compound; method; remark; result
amorphous SiLaON (33 at.% Si, 4.9 at.% La, 39.1 at.% O and 22.9 at.% N); ML-HSE06; a learned potential made the glass; predicted electronic gap counting tail states 4.43 eV
amorphous Se88Ti12 oxynitride with 24% N; ML-HSE06; a learned potential made the glass; predicted electronic gap counting tail states 3.14 eV
amorphous Te-Se-Ge (30 at.% Se and 25 at.% Ge, balance Te); ML-HSE06; a learned potential made the glass; predicted electronic band gap ignoring tail states 1.58 eV
amorphous Se-Ga (35 at.% Ga, balance Se); ML-r²SCAN+D3; a learned potential made the glass; predicted electronic band gap ignoring tail states 1.79 eV
amorphous S-As (42 at.% As, balance S); ML-HSE06; a learned potential made the glass; predicted electronic band gap ignoring tail states 2.66 eV
amorphous Ge-Se-As (19 at.% Se and 16 at.% As, balance Ge); ML-HSE06; a learned potential made the glass; predicted electronic band gap ignoring tail states 1.53 eV
amorphous SiMgON (32.6 at.% Si, 4 at.% Mg, 52 at.% O and 11.4 at.% N); ML-HSE06; a learned potential made the glass; predicted electronic gap counting tail states 4.87 eV
amorphous Se-Ga-Sb (36 at.% Ga and 17 at.% Sb, balance Se); ML-HSE06; a learned potential made the glass; predicted electronic band gap ignoring tail states 2.03 eV
amorphous As-Te-Ge-S (40 at.% Te, 11 at.% Ge and 5 at.% S, balance As); ML-r²SCAN+D3; a learned potential made the glass; predicted electronic band gap ignoring tail states 1.12 eV
amorphous As82Ta18 oxynitride with 20% N; ML-r2SCAN; a learned potential made the glass; predicted electronic gap counting tail states 2.49 eV
amorphous Se-Cs-Si (35 at.% Cs and 18 at.% Si, balance Se); ML-r²SCAN+D3; a learned potential made the glass; predicted electronic band gap ignoring tail states 2.36 eV
amorphous Si61Ni33Ta6 oxynitride with 9% N; ML-HSE06; a learned potential made the glass; predicted electronic gap counting tail states 4.25 eV
amorphous silicon aluminum tantalum oxide (Al/(Si+Al+Ta) = 0.2, Ta/(Si+Al+Ta) = 0.13); ML-HSE06; a learned potential made the glass; predicted electronic gap counting tail states 5.12 eV
amorphous magnesium silicon scandium oxide (Si/(Mg+Si+Sc) = 0.29, Sc/(Mg+Si+Sc) = 0.12); ML-HSE06; a learned potential made the glass; predicted electronic gap counting tail states 5.24 eV
amorphous Ge-S-Si (33 at.% S and 22 at.% Si, balance Ge); ML-r²SCAN+D3; a learned potential made the glass; predicted electronic band gap ignoring tail states 1.47 eV
amorphous TaSiON (20 at.% Ta, 13.9 at.% Si, 42.3 at.% O and 23.8 at.% N); ML-r2SCAN; a learned potential made the glass; predicted electronic gap counting tail states 2.40 eV
amorphous As90Al10 oxynitride with 9% N; ML-HSE06; a learned potential made the glass; predicted electronic gap counting tail states 3.89 eV
amorphous Se-Ge-Te-As (27 at.% Ge, 11 at.% Te and 5 at.% As, balance Se); ML-HSE06; a learned potential made the glass; predicted electronic band gap ignoring tail states 2.05 eV
amorphous La53Sb38Al9 oxynitride with 24% N; ML-r2SCAN; a learned potential made the glass; predicted electronic gap counting tail states 2.62 eV
amorphous S-Ge-Si (42 at.% Ge and 5 at.% Si, balance S); ML-HSE06; a learned potential made the glass; predicted electronic band gap ignoring tail states 2.28 eV
amorphous Te-Ge-Si (36 at.% Ge and 16 at.% Si, balance Te); ML-r²SCAN+D3; a learned potential made the glass; predicted electronic band gap ignoring tail states 1.07 eV
amorphous SrAlSiON (25.5 at.% Sr, 10.9 at.% Al, 9.1 at.% Si, 43.6 at.% O and 10.9 at.% N); ML-HSE06; a learned potential made the glass; predicted electronic gap counting tail states 3.42 eV
amorphous Se-Si-Te-Sb-Ge (24 at.% Si, 12 at.% Te, 11 at.% Sb and 5 at.% Ge, balance Se); ML-HSE06; a learned potential made the glass; predicted electronic band gap ignoring tail states 2.23 eV
amorphous silicon magnesium tantalum oxide (Mg/(Si+Mg+Ta) = 0.45, Ta/(Si+Mg+Ta) = 0.09); ML-HSE06; a learned potential made the glass; predicted electronic gap counting tail states 5.36 eV